ML estimates for materials that may not exist (not first-principles results).

Formula & Space group & Method & Formation energy from the elements [eV atom⁻¹] \\
\hline
Hf6Nb4Al6Pd3Pt11 & P4mm & ML-r2SCAN meta-GGA & -0.96 \\
Y3NiAg2In3 & P-62m, hexagonal & ML-r2SCAN meta-GGA & -0.53 \\
RhV2Se4 & C2/m & ML-r2SCAN meta-GGA & -0.81 \\
Li2YPd2 & P4/mmm, tetragonal & ML-r2SCAN meta-GGA & -0.55 \\